Surrogate-model predictions

When the Ta_Hf-Ti_Hf pair in monoclinic HfO2 is calculated with ML-HSE06 (remark: shallow levels aren't counted), the -1/-2 level relative to the VBM is 5.28 eV. When Hf replacing a B atom paired with substitutional Ti on the B sublattice in h-BN is calculated with surrogate HSE06 (remark: shallow levels aren't counted), the position of the +2/+1 level above the VBM is 1.85 eV. When a missing C atom beside an Y atom occupying a Si site in 4H-SiC is calculated with ML-estimated HSE06 (remark: shallow levels aren't counted), the transition level above valence band (+1/0) is 1.73 eV. We ran estimated HSE06 on the nearest-neighbour configuration of Li substituting for Al and one Zn atom in place of a host Al atom in α-Al2O3 (remark: shallow levels aren't counted) and found that its -1/-2 charge-state transition energy above the VBM is 1.65 eV. When the W_Ca substitutional defect directly beside Se substituting for F in CaF2 [Fm-3m] is calculated with ML-HSE06 (remark: shallow levels aren't counted), the -2/-3 ionization level above the VBM is 9.26 eV. When Be on Ti's site next to interstitial C in rutile TiO2 is calculated with surrogate HSE06 (remark: shallow levels aren't counted), the ε(+2/0) − E_V is 2.32 eV. When a single Fe atom replacing Ga and one Cr atom in an interstitial position side by side in beta-Ga2O3 [C2/m] is calculated with ML-estimated HSE06 (remark: shallow levels aren't counted), the thermodynamic charge transition level (+3/+2) from the valence band is 1.36 eV. We ran surrogate HSE06 on Ba on Y's site next to interstitial Be in cubic Y2O3 (remark: shallow levels aren't counted) and found that its energy of the +2/+1 transition above the valence band top is 0.28 eV. We ran ML-estimated HSE06 on substitutional arsenic on the zirconium sublattice paired with lanthanum at a zirconium site in monoclinic ZrO2 [P21/c] (remark: shallow levels aren't counted) and found that its 0/-2 ionization level above the VBM is 3.43 eV. When Te on O's site next to interstitial Cu in α-quartz SiO2 is calculated with surrogate HSE06 (remark: shallow levels aren't counted), the position of the +3/+2 level above the VBM is 0.31 eV. We ran ML-HSE06 on a nearest-neighbor pair of La at a Ga site and As at a Ga site in zinc-blende GaAs [F-43m] (remark: shallow levels aren't counted) and found that its +1/0 ionization level above the VBM is 0.76 eV. We ran ML-predicted HSE06 on Cl on N's site next to Mg on Al's site in wurtzite AlN (remark: shallow levels aren't counted) and found that its (0/-1) level measured from the valence band maximum is 5.3 eV.